# Properties predicted by machine learning for possibly hypothetical materials

compound & symmetry & case & theory & result \\
\hline
orthorhombic Ho(SeO3)Cl & Pnma & (101) face & ML-RPBE & adsorption energy of H by RPBE 0.86 eV \\
tetragonal NaCu2AsSe4 & I-42m & (102) face & ML-DFT-r2SCAN & adsorption energy of Cl by r2SCAN -0.27 eV \\
trigonal TaMo3Pt2C2 & P3m1 & (10-10) face & ML-DFT-r2SCAN & adsorption energy of N by r2SCAN -1.57 eV \\
rhombohedral ScHfCu2As3 & R3m & (0001) face & ML-RPBE & adsorption energy of C by RPBE 4.38 eV \\